Within ML-HSE06+SOC, InAs/In₀.₅₆₂₅Al₀.₄₃₇₅As₀.₆₈₇₅Sb₀.₃₁₂₅ on a (110) InAs substrate (remark: this method failed a lab check) is found to have a conduction band offset ΔE_c (positive if lower in InAs) of 0.62 eV.
Hg₀.₀₆₂₅Mg₀.₉₃₇₅S/AlAs₀.₃₁₂₅P₀.₆₂₅Sb₀.₀₆₂₅ on a (001) GaAs substrate was studied in ML-HSE06+SOC (remark: this method failed a lab check), where its conduction band offset ΔE_c (positive if lower in Hg₀.₀₆₂₅Mg₀.₉₃₇₅S) equals -0.15 eV.
Within ML-HSE06+SOC, AlAs₀.₃₁₂₅Sb₀.₆₈₇₅/GaAs₀.₅Sb₀.₅ on a (001) InP substrate (remark: this method failed a lab check) is found to have a conduction band offset ΔE_c (positive if lower in AlAs₀.₃₁₂₅Sb₀.₆₈₇₅) of -0.37 eV.
In₀.₃₁₂₅Al₀.₄₃₇₅Ga₀.₂₅As₀.₆₂₅Sb₀.₃₇₅/In₀.₆₂₅Al₀.₃₇₅As on a (110) Ge substrate was studied in ML-HSE06+SOC (remark: this method failed a lab check), where its conduction band offset ΔE_c (positive if lower in In₀.₃₁₂₅Al₀.₄₃₇₅Ga₀.₂₅As₀.₆₂₅Sb₀.₃₇₅) equals -0.13 eV.
Within ML-HSE06+SOC, GaAs0.375P0.625/Al0.125Ga0.875As0.5P0.5 on GaAs(110) (remark: this method failed a lab check) is found to have a conduction band offset ΔE_c (positive if lower in GaAs₀.₃₇₅P₀.₆₂₅) of 0.05 eV.
Within ML-HSE06+SOC, Zn₀.₈₁₂₅Cd₀.₁₈₇₅Se/Al₀.₉₃₇₅Ga₀.₀₆₂₅As on a (001) ZnSe substrate (remark: this method failed a lab check) is found to have a conduction band offset ΔE_c (positive if lower in Zn₀.₈₁₂₅Cd₀.₁₈₇₅Se) of 0.34 eV.
In₀.₃₁₂₅Ga₀.₆₈₇₅P/GaAs₀.₆₈₇₅Sb₀.₃₁₂₅ on a (001) GaP substrate was studied in ML-HSE06+SOC (remark: this method failed a lab check), where its conduction band offset ΔE_c (positive if lower in In₀.₃₁₂₅Ga₀.₆₈₇₅P) equals -0.16 eV.
Within ML-HSE06+SOC, Zn₀.₆₂₅Mg₀.₃₇₅S₀.₆₂₅Se₀.₃₇₅/Al₀.₆₈₇₅Ga₀.₃₁₂₅As₀.₈₁₂₅Sb₀.₁₈₇₅ on a (001) GaAs substrate (remark: this method failed a lab check) is found to have a conduction band offset ΔE_c (positive if lower in Zn₀.₆₂₅Mg₀.₃₇₅S₀.₆₂₅Se₀.₃₇₅) of 0.10 eV.